Estimates for ideal, clean interfaces

tetragonal V8N(100)/cubic GaSb(110) / ML-predicted r2SCAN+rVV10 (remark: this method failed a lab check: work of separation) / work of separation: 3 J m⁻²